Learned estimates of DFT results for known or invented materials (not first-principles results)

Within ML-DFT (r2SCAN), Sn2BiCoO6 (P21/c) is found to have a shear modulus of 61 GPa. monoclinic Mg13Ir (C2/m) was studied in ML-DFT (r2SCAN), where its shear modulus equals 26 GPa. tetragonal ZrCrSnO6 (P42nm) was studied in ML-DFT (r2SCAN), where its shear modulus equals 92 GPa. Within ML-DFT (r2SCAN), orthorhombic Cu2Sb3AsPb2O14 (Pmn21) is found to have a shear modulus of 70 GPa. rhombohedral Y3In5O12 (R-3) was studied in ML-DFT (r2SCAN), where its shear modulus equals 62 GPa. cubic Ho2Al4Cu4Rh (Fm-3m) was studied in ML-DFT (r2SCAN), where its shear modulus equals 63 GPa. tetragonal GdAuTe2 (P-421m) was studied in ML-DFT (r2SCAN), where its shear modulus equals 21 GPa. Within ML-r2SCAN+U+rVV10, orthorhombic Ca3La3MnMo3O13 (Pnma) is found to have a shear modulus of 64 GPa. tetragonal InGa3Cu24Sb4 (P4/mmm) was studied in ML-DFT (r2SCAN), where its shear modulus equals 42 GPa. rhombohedral Sc3VGa8 (R3m) was studied in ML-DFT (r2SCAN), where its shear modulus equals 67 GPa. tetragonal Fe5RhPd4 (P4/mmm) was studied in ML-DFT (r2SCAN), where its shear modulus equals 68 GPa. orthorhombic In2Lu2GeSiAs4 (Imm2) was studied in ML-r2SCAN+rVV10, where its shear modulus equals 43 GPa. Cd2CoTe3 (Imm2) was studied in ML-r2SCAN+rVV10, where its shear modulus equals 15 GPa. Within ML-DFT (r2SCAN), orthorhombic CaInB2O5(OH) (Pna21) is found to have a shear modulus of 55 GPa. Within ML-r2SCAN+U+rVV10, hexagonal Cu3In2GaO6 (P63/mcm) is found to have a shear modulus of 45 GPa. Within ML-DFT (r2SCAN), monoclinic Mg2MnTi2S6 (C2/m) is found to have a shear modulus of 45 GPa.